Machine-learning estimates for known or invented materials (not simulated directly)

With ML-r2SCAN+rVV10, we obtain for silicon carbide (110) [F-43m] grown on gallium arsenide (110) [F-43m] (remark: this method failed a lab check) an ideal work of separation of 1.93 J/m². With ML-r2SCAN with HSE06 band edges, we obtain for a lanthanum substitutional on strontium (La_Sr) in Ge1 O5 Sr3 (No. 130) (remark: further charges may be stable) a donor level (0/+) above Ev of 4.29 eV. Calculations on the Zn_Ba–Ba_Zn double antisite in Ba1 O4 Zn3 (No. 140) (charge: 0) with ML-r2SCAN yield a swap energy ΔE_swap for two nearby atoms of 3.67 eV. Calculations on amorphous Hf0.9La0.1S1.67N0.19 on 3C-SiC with ML-r2SCAN with hybrid band edges (remark: a learned potential made the glass; this method failed a lab check) yield a conduction band offset ΔEc (positive if lower in 3C-SiC) of 1.42 eV.